Properties predicted by machine learning (not calculations).

Calculations on Mg2Cr9Ga4Ni7Ir12 (space group P4/mmm) with ML-r2SCAN yield a plasma frequency of 2.71 eV. With ML-r2SCAN, we obtain for Nb3Mo2Mn (space group Cmmm) a plasma frequency of 4.76 eV. With ML-r2SCAN, we obtain for La2Ni7Ag2Bi10 (space group Pmn2_1) a plasma frequency of 2.95 eV. Calculations on La7Mg3Ni17Ag2 (space group Cm) with ML-r2SCAN yield a plasma frequency of 1.85 eV. With ML-r2SCAN+rVV10, from the Fermi surface, we obtain for Sn4Bi3Te (space group I4/mmm) a mean plasma frequency of 6.68 eV. With ML-r2SCAN, we obtain for Ti3AgS (space group Cmcm) a plasma frequency of 2.63 eV. With ML-r2SCAN, we obtain for Pt2HfGa (space group C2/m) a plasma frequency of 3.78 eV. Calculations on In2Sn3TePd12Pt6 (space group Pmm2) with ML-r2SCAN yield a plasma frequency of 3.39 eV. With ML-r2SCAN, we obtain for SrThCd4 (space group P6/mmm) a plasma energy ħω_p (r2SCAN) of 3.74 eV. Calculations on Zr3Zn2In4Ni3 (space group P2_1) with ML-r2SCAN yield a plasma frequency of 2.30 eV. Calculations on Ba3Sr2Ca5Si5 (space group P-62m) with ML-r2SCAN yield a plasma frequency of 0.29 eV. Calculations on SrRhPtAs2 (space group P4/nmm) with ML-r2SCAN yield a plasma frequency of 3.83 eV.